# Predictions of a model fitted to DFT for possibly hypothetical materials (not simulated directly)

When LiNbO2(0001)/MnTiO3(01-12) is calculated with ML-r2SCAN+rVV10 with HSE06 band edges, the E_v(LiNbO2) - E_v(MnTiO3) is 2.32 eV.

We ran ML-r2SCAN+rVV10 on amorphous PbHfAlOx (Pb:Hf:Al = 40:32:28) (remark: a learned potential made the glass) and found that its E is 69 GPa.

We ran ML-HSEsol on triclinic Rb2Li6Ta3SnTe12Au5 in P-1 and found that its static dielectric constant ε_0 is 10.9.

We ran ML-r2SCAN+rVV10 on orthorhombic SnGeTeSe in Pmn2_1 and found that its m_e* is 0.272 mₑ.

When amorphous Ge33S44Te23 is calculated with ML-r2SCAN (remark: a learned potential made the glass), the static k value is 10.9.

We ran ML-r2SCAN on tetragonal Hf2Pt4Zn3Ga in P-4m2 and found that its plasma frequency is 4.12 eV.

When crystalline NiYC2 deposited on amorphous ZrO2 is calculated with ML-r2SCAN (remark: a learned potential made the glass), the rigid work of separation is 2.97 J m-2.

We ran ML-r2SCAN+rVV10 on LiTaO3(11−20) with a Mg(0001) overlayer (remark: this method failed a lab check) and found that its separation work is 1.04 J m-2.

When diffusion of interstitial Ga in tetragonal Ti3Ga2Mo6C6O in I-4m2 (path: the easiest) is calculated with ML-r2SCAN on a learned potential's paths, the activation energy for migration is 0.48 eV.

We ran ML-HSEsol on monoclinic Mg6In6GeZn11P24 in C2 and found that its estimated energy band gap is 1.34 eV.

We ran ML-r2SCAN+rVV10 on R-3m LiCoO2(10-14) on Pca21 ZrO2(100) (remark: this method failed a lab check) and found that its ideal work of separation (W_sep) is 1.94 J m-2.

When tetragonal PmCuOTe in P4/nmm is calculated with ML-r2SCAN, the m_e* is 0.89 mₑ.

We ran ML-r2SCAN+U on a neutral vacant Co site (Va_Co) in cubic Bi2Co2O7 in Fd-3m (Co-rich conditions) and found that its E_form is 4.94 eV.

We ran ML-r2SCAN+rVV10 with HSE06 band edges on I4/mmm Na2HgO2(001) on Pnma LaCrO3(100) and found that its E_v(Na2HgO2) - E_v(LaCrO3) is -0.25 eV.

When amorphous MgAlSiOx (Mg:Al:Si = 67:28:5) is calculated with ML-HSE06 (remark: a learned potential made the glass), the estimated E_g (with band tails) is 4.60 eV.

When monoclinic Ti2NiPtGe2 in Pm is calculated with ML-r2SCAN, the m_e* is 1.17 mₑ.

We ran ML-r2SCAN on tetragonal Y2ScMg in P4/mmm and found that its modulus of rigidity is 25.9 GPa.

When hexagonal Pb2I3Br in P6_3mc is calculated with ML-r2SCAN+rVV10, the m_e* is 0.47 mₑ.

When the LaPt5/β-Ga2O3(010) interface is calculated with ML-r2SCAN with HSE06 band edges (remark: this method failed a lab check), the φ_Bn is 0.77 eV.

When hexagonal Cu72Si23Bi in P-6m2 is calculated with ML-HSE06, the estimated energy band gap is 0.00 eV.

We ran ML-r2SCAN on Sr2AlSbO5 in P21 and found that its m_e* is 1.06 mₑ.

When MgSe/Al0.875In0.125As, (110) orientation, at the in-plane lattice constant of InP is calculated with ML-HSE06+SOC (remark: this method failed a lab check), the E_c(In0.125Al0.875As) - E_c(MgSe) is -0.08 eV.

When In0.0625Al0.9375As0.25Sb0.75/Ga0.6875Al0.3125Sb, (001) orientation, at the in-plane lattice constant of InAs is calculated with ML-HSE06+SOC (remark: this method failed a lab check), the E_v(In0.0625Al0.9375As0.25Sb0.75) - E_v(Al0.3125Ga0.6875Sb) is -0.41 eV.

When crystalline VWC2 deposited on amorphous ZrO2, interfacial oxygen 7 nm⁻² is calculated with ML-r2SCAN (remark: a learned potential made the glass; this method failed a lab check), the gate electrode EWF is 4.35 eV.